{"formula": "Cu₂Au₂In", "sg": "C2/m, no. 12", "xc": "ML-r²SCAN", "bare plasma frequency ωpl [eV]": 8.01}
{"formula": "LaCo₂Zn₄", "sg": "P4₂/mnm, no. 136", "xc": "ML-r²SCAN", "bare plasma frequency ωpl [eV]": 2.98}
{"formula": "Ni₈Al₇Sn₂", "sg": "P-3m1, no. 164", "xc": "ML-r²SCAN", "bare plasma frequency ωpl [eV]": 4.84}
{"formula": "BaV₂Sb₂", "sg": "Pnma, no. 62", "xc": "ML-r²SCAN", "bare plasma frequency ωpl [eV]": 1.21}
{"formula": "BaAl₉Ag₃", "sg": "I4₁/a, no. 88", "xc": "ML-r²SCAN", "bare plasma frequency ωpl [eV]": 4.47}
{"formula": "Sc2Pd4Bi3P", "sg": "R-3m", "xc": "ML-r²SCAN", "bare plasma frequency ωpl [eV]": 3.66}
{"formula": "La2Pd4AlP3", "sg": "P-4m2", "xc": "ML-r²SCAN", "bare plasma frequency ωpl [eV]": 3.75}
{"formula": "Ti₂ZrRu", "sg": "Pm, no. 6", "xc": "ML-r²SCAN", "bare plasma frequency ωpl [eV]": 3.22}
{"formula": "Sr₃Ca₃Ag₄Ge₉", "sg": "Fm-3m, no. 225", "xc": "ML-r²SCAN", "bare plasma frequency ωpl [eV]": 2.30}
{"formula": "ScBi₃Pd₁₃Pt₅", "sg": "P4/mmm, no. 123", "xc": "ML-r²SCAN", "bare plasma frequency ωpl [eV]": 2.80}
{"formula": "MnIr₆Al₅", "sg": "Cmmm, no. 65", "xc": "ML-r²SCAN", "bare plasma frequency ωpl [eV]": 3.76}
{"formula": "W₄Ir₂GaRh", "sg": "P-4m2, no. 115", "xc": "ML-r²SCAN", "bare plasma frequency ωpl [eV]": 5.11}